{"formula": "Tl(0001)/Sr-ended SrZrO₃(101)", "xc": "ML-r²SCAN+rVV10 with HSE06 band edges", "electron barrier [eV]": 2.11}
{"formula": "Ga2Sc3Al", "sg": "P63/mmc", "xc": "ML-DFT (r2SCAN)", "shear modulus [GPa]": 45.8}
{"formula": "interface between crystalline Ti₃TcN₄ and HfO₂", "xc": "ML-DFT (r2SCAN)", "remark": "a learned potential made the glass", "unrelaxed work of separation [J/m²]": 1.88}
{"formula": "PtCu", "sg": "Pm-3m", "case": "(111) surface", "xc": "ML-DFT (r2SCAN)", "work function [eV]": 5.20}
{"formula": "a-GeSrLaOx (Ge:Sr:La = 73:18:9)", "xc": "ML-r²SCAN with HSE06's shift", "remark": "a learned potential made the glass; this method failed a lab check", "predicted Tauc gap [eV]": 4.61}
{"formula": "Li3V5PO16", "sg": "Pnma", "xc": "ML-r²SCAN+U", "predicted band gap [eV]": 0.37}
{"formula": "cubic SnRhV", "sg": "F-43m", "case": "(110)-oriented surface", "xc": "ML-r²SCAN+rVV10", "ionization energy [eV]": 4.55}
{"formula": "rhombohedral Cu₆Ga₇In₃Sr₃", "sg": "R-3m", "xc": "ML-DFT (r2SCAN)", "plasma frequency [eV]": 4.38}
{"formula": "rhombohedral KUB₂O₆", "sg": "R-3", "xc": "ML-r²SCAN+U", "shear modulus [GPa]": 29.4}
{"formula": "Be₂Y₂O₅–GaN interface", "xc": "ML-r²SCAN with hybrid band edges", "remark": "a learned potential made the glass; this method failed a lab check", "electron barrier [eV]": 1.93}
{"formula": "tetragonal Sn₁₅Ag₈Ni₁₂Cu₅Sc₄Sr₆", "sg": "P4mm", "xc": "ML-DFT (r2SCAN)", "shear modulus [GPa]": 33.9}
{"formula": "P63/mmc CuS(0001) on R-3m Ba3V2O8(0001)", "xc": "ML-r²SCAN+rVV10", "remark": "this method failed a lab check", "work of separation [J/m²]": 0.65}
{"formula": "Cd2SiGeP4", "sg": "I-4", "case": "(100) surface", "xc": "an ML model of the study of adsorption in HSE06+D4 (starting from r²SCAN's structures)", "adsorption energy of O by HSE06+D4 [eV]": -0.86}
{"formula": "a-As–Te–Se (28 at.% As, 57 at.% Te and 15 at.% Se)", "xc": "ML-r²SCAN+rVV10", "remark": "a learned potential made the glass", "formation energy [eV/atom]": 0.09}
{"formula": "cubic Mg₃Ag₂Te₄", "sg": "P-43m", "xc": "ML-r²SCAN+rVV10", "energy of formation [eV/atom]": -0.67}
{"formula": "orthorhombic PdSc₂Si", "sg": "Amm2", "case": "paired Pd-on-Sc and Sc-on-Pd antisites, charge: 0", "xc": "ML-DFT (r2SCAN)", "energy to exchange two nearby atoms [eV]": 2.29}
{"formula": "triclinic GaMnSr₂S₅", "sg": "P1", "case": "(100)-oriented surface", "xc": "ML-DFT (r2SCAN)", "ionization energy [eV]": 5.36}
{"formula": "hexagonal Ir₃U", "sg": "P6₃/mmc", "xc": "ML-DFT (r2SCAN)", "bulk modulus [GPa]": 277}
{"formula": "a-YScSiAlOx (Y:Sc:Si:Al = 43:24:23:10)", "xc": "an ML model of a learned potential", "density [g/cm³]": 4.09}
{"formula": "H-terminated diamond(001) with a PtSn overlayer", "xc": "ML-r²SCAN with HSE06 band edges", "remark": "this method failed a lab check", "electron barrier [eV]": 4.91}
{"formula": "tetragonal LaB₂N₂", "sg": "P4/mbm", "xc": "ML-DFT (r2SCAN)", "bulk modulus [GPa]": 180}
{"formula": "monoclinic IrFeGa₃Cr₃O₁₂", "sg": "C2/m", "case": "temperature: 300", "xc": "ML-DFT (r2SCAN)", "mean lattice thermal conductivity with one isotope of each element at 300 K by the Boltzmann equation in r2SCAN [W/(m K)]": 21.6}
{"formula": "AlₓGa₁₋ₓSb (x = 0.75)/In₀.₇₅Al₀.₂₅As₀.₉₃₇₅Sb₀.₀₆₂₅ interface on InAs(001)", "xc": "ML-HSE06+SOC", "remark": "this method failed a lab check", "hole barrier from the first layer into the second [eV]": 0.34}
{"formula": "a-SiBYOx (Si:B:Y = 65:19:16)", "xc": "ML-r²SCAN+rVV10", "remark": "a learned potential made the glass", "Young's modulus [GPa]": 62}